Estimates, from a fitted model

Regarding Mn$_{2}$Se, its ML-estimated heat of formation is -0.40 eV/atom.